{"formula": "Rb2PdTe2", "sg": "Immm", "xc": "ML-r2SCAN+rVV10 and r2SCAN", "hole Frohlich coupling": 1.50}
{"formula": "Bi3AsS6", "sg": "Cmc2_1, No. 36", "xc": "ML-r2SCAN+rVV10 and r2SCAN", "hole Frohlich coupling": 1.65}
{"formula": "AgInSnSe4", "sg": "I-4, No. 82", "xc": "ML-r2SCAN+rVV10 and r2SCAN", "hole Frohlich coupling": 0.73}
{"formula": "lithium zinc thiophosphate", "sg": "Pna2_1, No. 33", "xc": "ML-r²SCAN", "hole Frohlich coupling": 1.63}